# Surrogate-model predictions for possibly hypothetical materials (not simulated directly)

With ML-r2SCAN+rVV10, we obtain for a-Ge24In19Se57 (remark: a learned potential made the glass) a density of 5.1 g/cm^3.